Approximate values: calculated results with some random noise added.

The value we adopt for the approximate HSE06 + spin-orbit coupling conduction band offset (In0.4375Al0.0625Ga0.5P relative to GaAs) of the GaAs/In0.4375Al0.0625Ga0.5P heterojunction, pseudomorphic on GaAs(001) is about 0.35 eV.
With the approximate r2SCAN functional, the energy change on moving the impurity from the main interface site to a substitutional site in the second atomic layer of Ge for an interfacial Ga_Ge or Ga_Si defect in the Ge/Si(111) heterostructure (1.95×10¹⁴ per cm²) works out to 0.02 eV.
When RuAl in contact with ZnO(0001) (remark: this method failed its lab check) is treated with approximate r2SCAN with HSE06 band edges, the Schottky barrier to the valence band is 3.1 eV.
With the approximate r2SCAN functional, the ΔEm for 3D migration for platinum interstitial migration in MgO (#225, rock-salt, doubly positive) works out to 0.70 eV.
If you need the work of separation (WoS) for the LiCoO2(10-14)/c-BN(110) interface, approximate r2SCAN+rVV10 gives 1.37 J m-2.
For a strontium–yttrium defect pair (Sr_Hf–Y_Zr) in ZrHfO4 (#7, an ordered alloy) (remark: the host may rearrange around Sr_Hf–Y_Zr(+1); the host may rearrange around Sr_Hf(+2); the host may rearrange around Y_Zr(+1)), approximate HSE06 gives the E_bind (Fermi level at the host's own trapped hole's level, positive = bound) as -0.3 eV.
Approximate dielectric-dependent hybrid + spin-orbit coupling puts the valence band offset (Ba0.5Pb0.5TiO3 relative to Y0.5Bi0.5Al0.25Sc0.75O3) for the Ba0.5Pb0.5TiO3/Y0.5Bi0.5Al0.25Sc0.75O3 heterojunction, pseudomorphic on LSAT(001) at 0.21 eV.
The approximate r2SCAN functional places the transition level (0/2−) above Ev for In on Hf's site next to In on Hf's site in monoclinic HfO2 (P21/c) at 0.63 eV.
Within the approximate HSE06 + spin-orbit coupling approximation, the conduction band offset (In0.5Al0.5As0.1875P0.8125 relative to Al0.3125Ga0.6875As0.75P0.25) for Al0.3125Ga0.6875As0.75P0.25/In0.5Al0.5As0.1875P0.8125 on GaAs(001) takes the value about -0.11 eV.
Entry for Ru in Rh at 550 K: approximate r2SCAN GB segregation free energy = 0.2 eV.
Density functional theory with approximate r2SCAN puts the 3D migration energy Em (upper bound) for platinum interstitial migration in ZrSiO4 (#141, zircon-type, net charge 0) at about 2.98 eV.
According to approximate r2SCAN, the Arrhenius activation energy for diffusion for Ge migration by the vacancy mechanism in Ta (Im-3m, bcc, on Ta's site, paired with a vacancy of Ta) equals 3.77 eV.
The approximate HSE06 number for the metastable transition level (3−/4−) below Ec of a boron–vacancy defect pair (B_Si–v_O) in hafnon (HfSiO4) (remark: B_Si–v_O(-4) has rearranged away from the named sites; some electrons of B_Si–v_O(-4) may be the host's own; B_Si–v_O(-4) may not be converged) is 0.6 eV.
The entry for substitutional C on Si site 4 (3 Ti and 3 Si neighbors) in layer 1 of the a-Ti0.50Si0.50/Si interface (sample 13) records the approximate HSE06 + spin-orbit coupling n-SBH change as -0.02 eV.
